amorphous Co-Fe-P (15 at.% Fe and 5 at.% P, balance Co) by ML-r²SCAN (remark: a learned potential made the glass) => formation energy per atom (E<sub>form</sub>) 0.04 eV atom⁻¹
amorphous Ca68Al23Hf9 oxide by ML-r2SCAN+rVV10 (remark: a learned potential made the glass) => formation energy per atom (E<sub>form</sub>) -3.25 eV atom⁻¹
amorphous silicon aluminum titanium oxide (Si<sub>0.62</sub>Al<sub>0.22</sub>Ti<sub>0.16</sub>O<sub>1.89</sub>) by ML-r2SCAN+rVV10 (remark: a learned potential made the glass) => formation energy per atom (E<sub>form</sub>) -3.04 eV atom⁻¹
amorphous silicon potassium boron oxide (Si<sub>0.73</sub>K<sub>0.18</sub>B<sub>0.09</sub>O<sub>1.685</sub>) by ML-r2SCAN+rVV10 (remark: a learned potential made the glass) => formation energy per atom (E<sub>form</sub>) -2.87 eV atom⁻¹
amorphous Se-Ta-Te (11 at.% Ta and 11 at.% Te, balance Se) by ML-r2SCAN+rVV10 (remark: a learned potential made the glass) => formation energy per atom (E<sub>form</sub>) -0.16 eV atom⁻¹
amorphous Ga45Zr24In16Au15 oxide by ML-r2SCAN+rVV10 (remark: a learned potential made the glass) => formation energy per atom (E<sub>form</sub>) -2.33 eV atom⁻¹
a-(In$_{2}$O$_{3}$)$_{0.476}$(SnO$_{2}$)$_{0.413}$(Al$_{2}$O$_{3}$)$_{0.111}$ by ML-r2SCAN+rVV10 (remark: a learned potential made the glass) => formation energy per atom (E<sub>form</sub>) -1.96 eV atom⁻¹
amorphous (Mg<sub>0.58</sub>Pb<sub>0.42</sub>)O by ML-r2SCAN+rVV10 (remark: a learned potential made the glass) => formation energy per atom (E<sub>form</sub>) -2.12 eV atom⁻¹
amorphous aluminum boron lanthanum silicon oxide (Al<sub>0.41</sub>B<sub>0.29</sub>La<sub>0.17</sub>Si<sub>0.13</sub>O<sub>1.565</sub>) by ML-r2SCAN+rVV10 (remark: a learned potential made the glass) => formation energy per atom (E<sub>form</sub>) -3.12 eV atom⁻¹
amorphous Si-Al-P-Mg-O (cation ratio Si:Al:P:Mg = 80:16:2:2) by ML-r2SCAN+rVV10 (remark: a learned potential made the glass) => formation energy per atom (E<sub>form</sub>) -2.97 eV atom⁻¹
amorphous Ca<sub>4</sub>W by ML-r²SCAN (remark: a learned potential made the glass) => formation energy per atom (E<sub>form</sub>) 0.25 eV atom⁻¹
amorphous Fe-W-Al (25 at.% W and 8 at.% Al, balance Fe) by ML-r²SCAN (remark: a learned potential made the glass) => formation energy per atom (E<sub>form</sub>) 0.24 eV atom⁻¹
amorphous Te-Ge-Sb-Si (23 at.% Ge, 19 at.% Sb and 10 at.% Si, balance Te) by ML-r2SCAN+rVV10 (remark: a learned potential made the glass) => formation energy per atom (E<sub>form</sub>) 0.06 eV atom⁻¹
amorphous B-Si-Zr-Zn (23 at.% Si, 20 at.% Zr and 11 at.% Zn, balance B) by ML-r²SCAN (remark: a learned potential made the glass) => formation energy per atom (E<sub>form</sub>) -0.20 eV atom⁻¹
amorphous Ag<sub>2</sub>Te<sub>3</sub> by ML-r2SCAN+rVV10 (remark: a learned potential made the glass) => formation energy per atom (E<sub>form</sub>) 0.02 eV atom⁻¹
amorphous Bi62Se28Hf6Lu4 oxide by ML-r2SCAN+rVV10 (remark: a learned potential made the glass) => formation energy per atom (E<sub>form</sub>) -1.53 eV atom⁻¹